Surrogate-model predictions

surrogate DFT-HSE06 predicts that the Mn$_{\mathrm{Ga}}$–Ti$_{\mathrm{Ga}}$ center in GaN has a binding energy (positive if they attract) (Fermi level at mid-gap) of 0.66 eV.
ML-predicted DFT-HSE06 predicts that N on F's site next to Si on Ca's site in CaF2 (Fm-3m) has a binding energy (positive if they attract) (N_F(-2) + Si_Ca(-2) → N_F–Si_Ca(-4)) of -0.06 eV.
surrogate DFT-HSE06 predicts that the N$_{\mathrm{Se}}$–Sn$_{\mathrm{W}}$ center in 2H-WSe$_{2}$ has a binding energy (positive if they attract) (N_Se(0) + Sn_W(-1) → N_Se–Sn_W(-1)) of 0.37 eV.
estimated DFT-HSE06 predicts that the Bi$_{\mathrm{Ge}}$–Cl$_{\mathrm{i}}$ center in Ge has a binding energy (positive if they attract) (Fermi level at mid-gap) of -0.2 eV.
surrogate DFT-HSE06 predicts that the Be$_{\mathrm{Si}}$–Sc$_{\mathrm{Si}}$ center in beta-Si$_{3}$N$_{4}$ has a binding energy (positive if they attract) (Be_Si(0) + Sc_Si(-1) → Be_Si–Sc_Si(-1)) of 0.88 eV.
ML-estimated DFT-HSE06 predicts that the Be$_{\mathrm{Hf}}$–S$_{\mathrm{O}}$ center in monoclinic HfO$_{2}$ (P2$_{1}$/c) has a binding energy (positive if they attract) (Be_Hf(-2) + S_O(0) → Be_Hf–S_O(-2)) of 1.65 eV.
ML-DFT-HSE06 gives the La$_{\mathrm{Zr}}$–Na$_{\mathrm{Zr}}$ center in monoclinic ZrO$_{2}$ a binding energy (positive if they attract) (La_Zr(0) + Na_Zr(+1) → La_Zr–Na_Zr(+1)) of 0.78 eV.
ML-predicted DFT-HSE06 gives C on In's site next to interstitial Cu in bixbyite In2O3 (Ia-3) a binding energy (positive if they attract) (C_In(+1) + Cu_i(+1) + 2 e⁻ → C_In–Cu_i(0)) of 1.61 eV.
ML-predicted DFT-HSE06 predicts that Sn on Si's site next to interstitial vanadium (V, which isn't a vacancy) in diamond cubic Si (Fd-3m) has a binding energy (positive if they attract) (between neutral defects) of 0.12 eV.
surrogate DFT-HSE06 gives interstitial Cu next to interstitial vanadium (V, which isn't a vacancy) in hexagonal La2O3 (P-3m1) a binding energy (positive if they attract) (Fermi level at mid-gap) of 0.06 eV.
ML-predicted DFT-HSE06 gives Ba on Si's site next to interstitial O in α-quartz SiO2 (P3221) a binding energy (positive if they attract) (Fermi level at mid-gap) of 1.68 eV.
estimated DFT-HSE06 gives the Fe$_{\mathrm{Hf}}$–Ga$_{\mathrm{Hf}}$ center in hafnon (HfSiO$_{4}$) a binding energy (positive if they attract) (Fe_Hf(-2) + Ga_Hf(-1) → Fe_Hf–Ga_Hf(-3)) of -0.5 eV.
ML-DFT-HSE06 predicts that the Cl$_{\mathrm{C}}$–N$_{\mathrm{i}}$ center in 4H-SiC has a binding energy (positive if they attract) (between neutral defects) of 2.24 eV.
estimated DFT-HSE06 predicts that the V$_{\mathrm{La}}$–V$_{\mathrm{La}}$ center in rhombohedral perovskite LaAlO$_{3}$ has a binding energy (positive if they attract) (v_La(-3) + v_La(-3) → v_La–v_La(-6)) of -1.33 eV.
surrogate DFT-HSE06 predicts that the F$_{\mathrm{i}}$–Fe$_{\mathrm{i}}$ center in GaP has a binding energy (positive if they attract) (F_i(-1) + Fe_i(0) → F_i–Fe_i(-1)) of 0.3 eV.
ML-predicted DFT-HSE06 gives the Hf$_{\mathrm{Ge}}$–Pt$_{\mathrm{Ge}}$ center in zinc-blende SiGe (F$\bar{4}$3m) (ordered arrangement of the alloy atoms) a binding energy (positive if they attract) (Hf_Ge(0) + Pt_Ge(0) → Hf_Ge–Pt_Ge(0)) of 0.28 eV.